compound	symmetry	system	theory	remark	result
Si$_6$Sn$_9$Ge$_{10}$	C2/m	(201) slab	ML-RPBE	-	RPBE-calculated hydrogen adsorption energy ΔE_H* -0.33 eV
BiVPtS6	P-31c	at 300 K	ML-r2SCAN+U	-	isotopically pure κ$_{ph}$ 2.95 W/m-K
RaMg$_2$Sb$_2$	P$\bar{3}$m1	-	ML-r2SCAN+rVV10	-	electron effective mass 0.35 m0
NaCoMnGeO6	P312	-	ML-r²SCAN	-	electron effective mass 4.9 m0
Rb$_3$Y(BO$_3$)$_2$	P$\bar{3}$m1	-	ML-HSE06, on the structure from r2SCAN	-	ε$_∞$ 2.65
glassy Ta$_{0.87}$Al$_{0.09}$Ti$_{0.04}$O$_{2.39}$	-	-	ML-r2SCAN+rVV10	a learned potential made the glass	mass per unit volume 7.08 g/cc
Cu9Hg4Be3Ge4O20	I-4	(001) surface	ML-r²SCAN	-	F adsorption energy (r2SCAN) 0.06 eV
La$_9$Al$_5$W$_2$O$_{12}$	Pmm2	-	ML-r²SCAN	-	modulus of rigidity (G) 61 GPa
SrCa$_3$Se$_4$	P4/mmm	interstitial Sr (Sr$_\text{i}$)	ML-HSE	further charges may be stable	charge-state transition level (+/0) referenced to the VBM 3.00 eV
Sr$_3$Fe$_2$ZrO$_9$	P$\bar{3}$m1	-	ML-r2SCAN+U	-	plasma frequency ω$_p$ 1.76 eV
ML HfS$_2$ contacted by Tl(0001)	-	-	ML-r2SCAN+rVV10	-	unrelaxed W$_{sep}$ 0.56 J/m2
ScAl$_3$N$_4$	Cm	Zn in an interstitial position (Zn$_\text{i}$)	an ML model of the study of a defect (r2SCAN, against HSE06's band edges)	further charges may be stable	energy of formation of the defect with the Fermi energy at the gap centre, in the growth limit that favours it 3.57 eV
SrGe$_2$O$_5$	Pbam	interstitial O (O$_\text{i}$), in the growth that favours it most	ML-r2SCAN with HSE06 band edges	further charges may be stable	defect formation energy at mid-gap 3.17 eV
La	P63/mmc	dilute Ba solute	ML-r²SCAN	-	heat of solution with respect to the pure elemental solute 0.49 eV
Ba$_5$SnBr$_5$	C2/m	-	ML-r2SCAN+rVV10	-	estimated VBM–CBM gap 0.00 eV
SiO$_{1.71}$N$_{0.19}$ gate dielectric on InGaP$_2$	-	-	ML-r2SCAN with hybrid band edges	a learned potential made the glass; this method failed a lab check	conduction band offset (Si$_1$O$_{1.71}$N$_{0.19}$ relative to InGaP$_2$) 3.77 eV